Q: What does ML-r2SCAN+rVV10 and r2SCAN give for Rb2GeTeS (P-1)?
A: The maximum polar-mode LO frequency ωLO is 382 cm^-1.

Task: estimate the ML-DFT (r2SCAN) result for orthorhombic BaSr2Si4PbO12 (Cmcm).
Answer: maximum polar-mode LO frequency ωLO 1137 cm^-1

Task: estimate the ML-r2SCAN+rVV10 and r2SCAN result for cubic Sr3PCl3 (Pm-3m).
Answer: maximum polar-mode LO frequency ωLO 288 cm^-1

Q: What does ML-r2SCAN+rVV10 and PBEsol+U give for monoclinic VS4 (C2/c)?
A: The maximum polar-mode LO frequency ωLO is 552 cm^-1.

Q: What does ML-DFT (r2SCAN) give for orthorhombic Hf2TiN4 (Cmcm)?
A: The maximum polar-mode LO frequency ωLO is 747 cm^-1.

Task: estimate the ML-r2SCAN+rVV10 and r2SCAN result for rhombohedral Cs2NaScCl6 (R-3m).
Answer: maximum polar-mode LO frequency ωLO 360 cm^-1

Q: What does ML-r2SCAN+rVV10 and r2SCAN give for Mg2SnS4 (Ama2)?
A: The maximum polar-mode LO frequency ωLO is 419 cm^-1.

Task: estimate the ML-r2SCAN+rVV10 and r2SCAN result for rhombohedral MgSrCa2Se4 (R32).
Answer: maximum polar-mode LO frequency ωLO 284 cm^-1

Q: What does ML-r2SCAN+rVV10 and r2SCAN give for rhombohedral Ba5Ca3Te8 (R-3m)?
A: The maximum polar-mode LO frequency ωLO is 187 cm^-1.

Task: estimate the ML-r2SCAN and r2SCAN+rVV10 result for monoclinic BaCa6Zr3Ga2S16 (C2/c).
Answer: maximum polar-mode LO frequency ωLO 426 cm^-1

Q: What does ML-r2SCAN+U and HSE06 give for monoclinic KRbU4Fe2O16 (Cc)?
A: The maximum polar-mode LO frequency ωLO is 866 cm^-1.

Q: What does ML-r2SCAN+rVV10 and r2SCAN give for Ca3As2 (C2/m)?
A: The maximum polar-mode LO frequency ωLO is 275 cm^-1.

Q: What does ML-r2SCAN and HSE06 give for monoclinic EuPaO4 (P2/c)?
A: The maximum polar-mode LO frequency ωLO is 697 cm^-1.

Q: What does ML-r2SCAN+U and HSE06 give for PtCrTi(AsO4)3 (R3c)?
A: The maximum polar-mode LO frequency ωLO is 977 cm^-1.

Task: estimate the ML-r2SCAN and HSE06 result for trigonal Ba2CaB6O12 (P3).
Answer: maximum polar-mode LO frequency ωLO 1556 cm^-1

Task: estimate the ML-r2SCAN and r2SCAN+rVV10 result for monoclinic C12H24Br2ZnN6O7 (C2).
Answer: maximum polar-mode LO frequency ωLO 3630 cm^-1

Q: What does ML-r2SCAN and HSE06 give for Pr2Nd2Sn3O12 (P-1)?
A: The maximum polar-mode LO frequency ωLO is 701 cm^-1.

Task: estimate the ML-r2SCAN+U and HSE06 result for monoclinic Cr2CoSiO5 (C2/m).
Answer: maximum polar-mode LO frequency ωLO 999 cm^-1

Q: What does ML-DFT (r2SCAN) give for orthorhombic MgSnAsSb (I212121)?
A: The maximum polar-mode LO frequency ωLO is 288 cm^-1.

Task: estimate the ML-DFT (r2SCAN) result for monoclinic BeTiBP3 (Cc).
Answer: maximum polar-mode LO frequency ωLO 752 cm^-1

Task: estimate the ML-DFT (r2SCAN) result for rhombohedral La2TeF4 (R-3m).
Answer: maximum polar-mode LO frequency ωLO 396 cm^-1

Q: What does ML-r2SCAN and HSE06 give for CsCu(CN)2Br (I4/mmm)?
A: The maximum polar-mode LO frequency ωLO is 2275 cm^-1.

Task: estimate the ML-DFT (r2SCAN) result for monoclinic Zn5Pd2Pt10Pb3O30 (Pm).
Answer: maximum polar-mode LO frequency ωLO 723 cm^-1

Q: What does ML-r2SCAN+rVV10 and r2SCAN give for Cd2ScAlSe5 (Cmc21)?
A: The maximum polar-mode LO frequency ωLO is 423 cm^-1.

Task: estimate the ML-r2SCAN and r2SCAN+rVV10 result for orthorhombic Sb2O2(MoO4) (Cmcm).
Answer: maximum polar-mode LO frequency ωLO 939 cm^-1

Task: estimate the ML-r2SCAN+rVV10 and r2SCAN result for Ba2SrBi2 (P-3m1).
Answer: maximum polar-mode LO frequency ωLO 125 cm^-1

Q: What does ML-DFT (r2SCAN) give for tetragonal Mg2AlAsN4 (I-4)?
A: The maximum polar-mode LO frequency ωLO is 871 cm^-1.

Q: What does ML-DFT (r2SCAN) give for trigonal SrGeSeO6 (P-31c)?
A: The maximum polar-mode LO frequency ωLO is 745 cm^-1.

Q: What does ML-DFT (r2SCAN) give for trigonal LaZrSbO6 (P312)?
A: The maximum polar-mode LO frequency ωLO is 692 cm^-1.

Q: What does ML-r2SCAN and r2SCAN+rVV10 give for PtTeO3 (P21/m)?
A: The maximum polar-mode LO frequency ωLO is 727 cm^-1.

Q: What does ML-r2SCAN+U and HSE06 give for Sr3NiPtO6 (R-3c)?
A: The maximum polar-mode LO frequency ωLO is 649 cm^-1.

Task: estimate the ML-r2SCAN and r2SCAN+rVV10 result for Sr2SiTe2Se2 (P21/m).
Answer: maximum polar-mode LO frequency ωLO 428 cm^-1